ML estimates for possibly hypothetical materials (not first-principles results)

Calculations on BaSnAs2 (barium tin arsenide) (I-42d, tetragonal) with ML-HSE06 with spin-orbit coupling where it matters, averaged at 300 K, over all directions yield an avg. mh* at the HSE06 level of 0.278 mₑ.
With ML-r2SCAN+rVV10, we obtain for K2CuBr4 (potassium copper bromide) (P4/mmm, tetragonal) an effective mass of a hole (m*h) of 2.82 mₑ.
With ML-r2SCAN+rVV10, we obtain for CuGa3Te5 (copper gallium telluride) (P213, cubic) an effective mass of a hole (m*h) of 0.82 mₑ.
With ML-r2SCAN+rVV10, we obtain for Ba9La2O12 (C2/m) an effective mass of a hole (m*h) of 1.50 mₑ.